Surrogate-model predictions

## Mg(0001) on HfO2(100) (polar orthorhombic hafnia structure)
ML-estimated r²SCAN+rVV10 results
remark: this method failed a lab check: a work of adhesion's change between two substrates
ideal work of separation: 0.95 J m⁻²

## RuAl(110) on PdCoO2(01−11) (delafossite structure)
ML-estimated r²SCAN+rVV10 results
remark: this method has passed no lab check, and failed one on pairs that react
ideal work of separation: 2.95 J m⁻²

## pyrochlore Lu$_2$Sn$_2$O$_7$ (110)/SiC (110) (F$\bar{4}$3m) junction
ML-estimated r²SCAN+rVV10 results
ideal work of separation: 1.72 J m⁻²

## tetragonal Hf$_2$Ge (112)/chalcopyrite CaGeN$_2$ (101) junction
ML-estimated r²SCAN+rVV10 results
remark: this method failed a lab check: work of separation
ideal work of separation: 3.4 J m⁻²

## hexagonal AuSn (10$\bar{1}$0)/hexagonal TaS$_2$ (0001) junction
ML-estimated r²SCAN+rVV10 results
ideal work of separation: 0.9 J m⁻²

## bcc Cs (110)/α-Al (111) junction
ML-estimated r²SCAN+rVV10 results
ideal work of separation: 0.66 J m⁻²

## MAX-phase Ti$_2$GaN (0001)/hexagonal TiSe (10$\bar{1}$0) junction
ML-estimated r²SCAN+rVV10 results
ideal work of separation: 2.82 J m⁻²

## Immm K2PtS2(011) on P63mc CuI(10-10)
ML-estimated r²SCAN+rVV10 results
ideal work of separation: 0.29 J m⁻²

## Be (0001)/B-ended HfB$_2$ (0001) stack
ML-estimated r²SCAN+rVV10 results
remark: this method has passed no lab check, and failed one on pairs that react
ideal work of separation: 3.88 J m⁻²

## orthorhombic PtSi (100)/orthorhombic W$_2$C (010) junction
ML-estimated r²SCAN+rVV10 results
ideal work of separation: 4.06 J m⁻²

## cubic Ta$_3$Al$_2$C (110)/AlB2-type YSi$_2$ (11$\bar{2}$0) junction
ML-estimated r²SCAN+rVV10 results
ideal work of separation: 2.87 J m⁻²

## P3121 GeO2(10-11) on C2/c LuNbO4(010)
ML-estimated r²SCAN+rVV10 results
ideal work of separation: 1.27 J m⁻²

## face-centered cubic Ni (100)/pyrochlore Bi$_2$Ir$_2$O$_7$ (100) junction
ML-estimated r²SCAN+rVV10 results
ideal work of separation: 2.02 J m⁻²

## tetragonal CuAu (001)/rhombohedral NaHoS$_2$ (10$\bar{1}$4) junction
ML-estimated r²SCAN+rVV10 results
remark: this method failed a lab check: work of separation
ideal work of separation: 1.47 J m⁻²

## L12 NbIr$_3$ (100)/ZrSi2-type HfGe$_2$ (001) junction
ML-estimated r²SCAN+rVV10 results
ideal work of separation: 4.54 J m⁻²

## marcasite-type CuSe$_2$ (010)/pyrite-type PdAs$_2$ (100) junction
ML-estimated r²SCAN+rVV10 results
ideal work of separation: 0.76 J m⁻²

## orthorhombic Ta$_5$B$_6$ (010)/bcc V (110) junction
ML-estimated r²SCAN+rVV10 results
ideal work of separation: 6.48 J m⁻²

## tetragonal SrGa$_4$ (101)/B1 NaI (100) junction
ML-estimated r²SCAN+rVV10 results
remark: this method failed a lab check: work of separation
ideal work of separation: 0.4 J m⁻²

## cubic RbBr (100)/tetragonal AgYTe$_2$ (001) junction
ML-estimated r²SCAN+rVV10 results
ideal work of separation: 0.37 J m⁻²

## trigonal Ta$_2$C (01$\bar{1}$1)/hexagonal SrAg$_5$ (10$\bar{1}$0) junction
ML-estimated r²SCAN+rVV10 results
ideal work of separation: 2.15 J m⁻²

## trigonal TiS$_2$ (0001)/trigonal MgAl$_2$C$_2$ (0001) junction
ML-estimated r²SCAN+rVV10 results
ideal work of separation: 1.44 J m⁻²

## hexagonal CuScO$_2$ (10$\bar{1}$0)/cubic NaF (100) junction
ML-estimated r²SCAN+rVV10 results
ideal work of separation: 0.6 J m⁻²

## MAX-phase Ti$_2$AlN (0001)/β′-TaRu (101) junction
ML-estimated r²SCAN+rVV10 results
ideal work of separation: 4.92 J m⁻²

## tetragonal Ir$_3$Si (101)/hexagonal LaZn$_5$ (0001) junction
ML-estimated r²SCAN+rVV10 results
ideal work of separation: 4.12 J m⁻²